Approximate values from a learned model for materials that may not exist (not first-principles results):

With ML-r2SCAN, we obtain for TaCr2Fe36 intermetallic (Pccn) a transverse sound speed of 3.06 km/s.
Calculations on Ag2Si2O7 (C2/c) with ML-r2SCAN yield a transverse sound speed of 2.72 km/s.